Surrogate-model predictions

{"formula": "CaF2", "sg": "Fm-3m", "case": "Mo_i(+1), fluorite-type", "xc": "ML-r2SCAN", "migration barrier [eV]": 1.99}
{"formula": "rutile TiO2", "case": "substitutional Mo on the Ti site directly beside the S_O substitutional defect", "xc": "ML-HSE06", "binding energy for Mo_Ti(+2) + S_O(+6) → Mo_Ti–S_O(+8) [eV]": -0.79}
{"formula": "β-Si3N4", "sg": "P63/m", "case": "C_Si-Na_Si pair", "xc": "ML-estimated HSE06", "charge-conserving binding energy for C_Si(0) + Na_Si(0) → C_Si–Na_Si(0) [eV]": 1.95}
{"formula": "α-Al2O3", "case": "C on Al's site next to interstitial Na", "xc": "estimated HSE06", "binding energy (positive if they attract) (C_Al(-3) + Na_i(0) → C_Al–Na_i(-3)) [eV]": 3.71}
{"formula": "ferroelectric orthorhombic HfO2", "case": "Cr interstitial in the first coordination shell of the Nb-on-Hf substitution", "xc": "ML-HSE06", "binding energy (attraction positive) for Nb_Hf(-3) + Cr_i(-2) → Nb_Hf–Cr_i(-5) [eV]": 0.33}
{"formula": "silicon", "case": "extra, interstitial Mn atom beside N replacing a Si atom", "xc": "estimated HSE06", "charge-conserving binding energy for N_Si(-1) + Mn_i(+1) → N_Si–Mn_i(0) [eV]": 2.25}
{"formula": "hafnon, HfSiO4", "case": "F on the O site paired with a K atom occupying a Hf site", "xc": "ML-estimated HSE06", "binding energy of the complex formed via F_O(+1) + K_Hf(-1) → F_O–K_Hf(0) [eV]": 1.35}
{"formula": "β-Ga2O3", "case": "first-neighbour pair formed by In on the Ga sublattice and substitutional Nb on the Ga site", "xc": "ML-predicted HSE06", "binding energy (positive if they attract) (between neutral defects) [eV]": 0.04}
{"formula": "In2O3", "sg": "Ia-3", "case": "interstitial Pd atoms carrying total charge +1, bixbyite", "xc": "ML-r2SCAN", "migration barrier [eV]": 0.65}
{"formula": "zinc-blende GaP", "case": "Ni at a site normally held by Ga in the first coordination shell of Ti substituting for Ga", "xc": "surrogate HSE06", "fixed-charge binding energy (q = -1) [eV]": 0.06}
{"formula": "low quartz (SiO2)", "case": "Be_Si substitution paired with a N_i interstitial", "xc": "ML-estimated HSE06", "association energy for Be_Si(0) + N_i(+2) → Be_Si–N_i(+2) [eV]": 3.69}
{"formula": "4H-SiC", "sg": "P63mc", "case": "zinc atom occupying a carbon site beside a Na_Si substitution", "xc": "ML-predicted HSE06", "remark": "shallow levels aren't counted", "+2/+1 ionization level above the VBM [eV]": 0.28}